These calculated values have been blurred a little, so none is exact.

For vacancy-mediated Mo diffusion on the Rh sublattice in fcc rhodium, approximate DFT (r2SCAN) gives the vacancy formation energy E$_f$ as about 1.4 eV.
Next is Mn migration by the vacancy mechanism in Au (Fm-3m, fcc, on Au's site, paired with a vacancy of Au), where approximate DFT (r2SCAN) puts the vacancy formation energy E$_f$ at 0.2 eV.
[approximate DFT (r2SCAN)] The vacancy formation energy E$_f$ for vacancy-mediated Au diffusion on the Ni sublattice in fcc nickel is about 1.41 eV.
For the vacancy formation energy E$_f$ of vacancy-mediated In diffusion on the Ti sublattice in hcp titanium, approximate DFT (r2SCAN) yields about 2.37 eV.
In the case of vacancy-mediated Al diffusion on the Ti sublattice in hcp titanium, the vacancy formation energy E$_f$ from approximate DFT (r2SCAN) is about 2.6 eV.
At the approximate DFT (r2SCAN) level, the vacancy formation energy E$_f$ for vacancy-mediated Ti diffusion on the Au sublattice in fcc gold is 0.29 eV.
For the vacancy formation energy E$_f$ of vacancy-mediated Sn diffusion on the Au sublattice in fcc gold, approximate DFT (r2SCAN) yields 1.13 eV.
Result for vacancy-mediated Zn diffusion on the Au sublattice in fcc gold, approximate DFT (r2SCAN) level, vacancy formation energy E$_f$: 0.05 eV.
The approximate DFT (r2SCAN) result for the vacancy formation energy E$_f$ of vacancy-mediated Au diffusion on the Cu sublattice in fcc copper is about 1.31 eV.
In approximate DFT (r2SCAN), the vacancy formation energy E$_f$ associated with vacancy-mediated Cr diffusion on the Ag sublattice in fcc silver is 1.11 eV.
